To the reader: each result here is what a machine-learned model estimates the named functional would give, not a calculation or measurement. Some random noise has been added.

For a system consisting of the nearest-neighbour configuration of an extra Ru atom between lattice sites and Be occupying one Ge site in germanium, the ML-predicted HSE06 pair dissociation energy (energy needed to split the neutral pair into isolated neutral defects) is about 1.56 eV.
With ML-predicted HSE06, the neutral complex binding energy for the Hf_i defect and the Al interstitial on neighbouring sites in zinc-blende GaP is about 0.4 eV.
What does ML-predicted HSE06 give for the pairwise binding energy of the Ca_Ga substitutional defect paired with a single Te atom replacing P at nearest-neighbour distance in zinc-blende GaP (remark: all defects neutral)? 2.00 eV.
The value we adopt for the ML-predicted r2SCAN segregation energy per dopant atom of an interstitial Co atom at an interface site in the YGa6/SiGe(001) stack (remark: an idealized interface) is -1.7 eV.
The ML-predicted r2SCAN number for the energy of segregation (dopant at the optimal interface site minus dopant in the semiconductor) of one Zn atom in place of a host Si atom where V5Si3 meets SiGe(110) (remark: an idealized interface) is -1.1 eV.
If you need the relaxed separation energy per unit area for the Sb(0001)/ZrO2-ended cubic perovskite-type BaZrO3(001) interface after the addition of B at a coverage of 0.88 ML (remark: not checked against measurements), ML-predicted r2SCAN gives 0.4 J/m2.
Here the pair stabilization energy (energy saved by combining two neutral defects into a neutral complex) for S at a site normally held by O paired with a single F atom replacing O at nearest-neighbour distance in In2O3 is given by ML-predicted HSE06 as 0.0 eV.
Next is P substituting for Si at the interface of Si(001) with an overlayer of HfMo2 (remark: an idealized interface), where ML-predicted r2SCAN puts the bulk-to-interface segregation energy at -1.22 eV.
The ML-predicted HSE06 value of the sequential binding energy (energy with which the preformed neutral cluster holds one further neutral interstitial) for interstitial W bound to the vacancy-dopant cluster Be2V in silicon is 2.4 eV.
